Surrogate-model predictions

estimated HSE06 run on cubic boron nitride (F-43m), tin-on-boron substitution adjacent to an interstitial copper atom finished: binding energy (positive if they attract) (Sn_B(+1) + Cu_i(+1) → Sn_B–Cu_i(+2)) = -0.68 eV
ML-predicted HSE06 run on sinoite (disilicon dinitride oxide), germanium-on-silicon substitution adjacent to a sulfur-on-nitrogen substitution finished: binding energy (positive if they attract) (between neutral defects) = 1.21 eV
ML-estimated HSE06 run on zinc-blende ZnS, lanthanum-on-zinc substitution adjacent to an interstitial manganese atom finished: binding energy (positive if they attract) (La_Zn(+1) + Mn_i(+1) → La_Zn–Mn_i(+2)) = -0.25 eV
estimated HSE06 run on w-aluminum nitride, lithium-on-aluminum substitution adjacent to an interstitial lithium atom finished: binding energy (positive if they attract) (between neutral defects) = 5.87 eV
surrogate HSE06 run on alpha-gallium nitride, fluorine-on-nitrogen substitution adjacent to a native gallium interstitial finished: binding energy (positive if they attract) (between neutral defects) = 1.93 eV
estimated HSE06 run on C (Fd-3m), P on C's site next to interstitial Co finished: binding energy (positive if they attract) (between neutral defects) = 1.89 eV
estimated HSE06 run on zinc-blende gallium arsenide, arsenic-on-gallium antisite adjacent to an interstitial iron atom finished: binding energy (positive if they attract) (As_Ga(+1) + Fe_i(+1) → As_Ga–Fe_i(+2)) = 0.07 eV
ML-HSE06 run on β-gallium oxide, hafnium-on-gallium substitution adjacent to a sodium-on-gallium substitution finished: binding energy (positive if they attract) (Hf_Ga(+1) + Na_Ga(-1) → Hf_Ga–Na_Ga(0)) = 0.67 eV